This document contains no calculations or measurements, only machine-learned estimates of what each named method would give. Some random noise has been added.

Using ML-estimated DFT-HSE06, we find that the binding energy (positive if they attract) (between neutral defects) for B on Si's site next to interstitial Ni in diamond cubic Si (Fd-3m) is about 1.7 eV.
Within ML-estimated DFT-HSE06, the binding energy for neutral pair from neutral constituents (> 0 is attractive) for the copper interstitial paired with silicon-site zinc (Cu(i)–Zn(Si)) in alpha-quartz SiO2 (P3221) comes to 6.6 eV.
We consider one palladium atom in an interstitial position at the interface of V3B2 on Si(001) (remark: an idealized interface), for which the ML-estimated DFT-r2SCAN best-site segregation energy is about -1.81 eV.
Based on ML-estimated DFT-HSE06, the E_bind (positive = bound) for neutral pair from neutral constituents for the complex formed by an Au dopant on a Ge site and a H dopant on a Ge site in zinc-blende Si₀.₅Ge₀.₅ (F4̄3m, an ordered alloy) is estimated at 0.6 eV.
The ML-estimated DFT-r2SCAN result for the dopant segregation energy (positive if the dopant prefers the semiconductor interior to every interface site) of the sodium interstitial at the LaGe/Si(001) interface (remark: an idealized interface) is about -0.9 eV.
The ML-estimated r2SCAN+rVV10 data give the relaxed work of separation (impurity left on the energetically preferred surface) for CoSi2(111) (fluorite structure) coated with Bi(0001), with zirconium impurities at 7.4e14 cm⁻² at the boundary (remark: this method has passed no lab check, and failed one on pairs that react) as 2.6 J m-2.
The ML-estimated DFT-HSE06 number for the binding energy of the complex for neutral pair from neutral constituents (positive if bound) of a complex of a tantalum interstitial defect and an oxygen interstitial defect in diamond cubic Si is 0.1 eV.
Next is the NiAl(110)/HfN(001) (rock salt structure) interface with hydrogen impurities at 8.7e14 cm⁻² (remark: not checked against measurements), where ML-estimated DFT-r2SCAN puts the relaxed work of separation (impurity left on the energetically preferred surface) at 1.2 J m-2.
Property: capture energy (drop in energy on adding one neutral interstitial to the neutral cluster); system: a dopant-vacancy complex of composition Te3V in diamond cubic elemental silicon after capturing an interstitial hafnium atom; ML-estimated DFT-HSE06 value: 1.16 eV.
[ML-estimated DFT-HSE06] The complex binding energy (> 0 is attractive) for neutral defects for La on Si's site next to Ta on Si's site in diamond cubic Si (Fd-3m) is about 3.8 eV.
System: Ni at an interstitial site adjacent to La on a lattice site in Si; functional: ML-estimated DFT-HSE06; Eb (neutral defects, energy cost of separating the pair): 2.0 eV.
Within ML-estimated DFT-HSE06, the binding energy of the complex (positive if bound) for neutral defects for La on In's site next to S on O's site in bixbyite In2O3 (Ia-3) comes to 0.0 eV.
If ML-estimated DFT-r2SCAN is used for the carbon interstitial located at the Si(001)/Co boundary (remark: an idealized interface), the resulting segregation energy (negative when the best interface site is more stable than a site inside the semiconductor) is -0.80 eV.
The ML-estimated r2SCAN+rVV10 separation energy per unit area (after relaxation, impurity kept on the side that minimizes the energy) for Ni(111) on ZrN(110) (rock salt structure) with fluorine at 0.59 monolayer coverage between them (remark: this method has passed no lab check, and failed one on pairs that react) is 0.9 J m-2.
Entry for a layer of TiN(001) on a substrate of Mo2C(111) (ζ-Fe2N structure) with boron at a dose of 4.8e14 cm^-2 sandwiched between them (remark: this method has passed no lab check, and failed one on pairs that react): ML-estimated r2SCAN+rVV10 work of separation after relaxation = 2.6 J m-2.
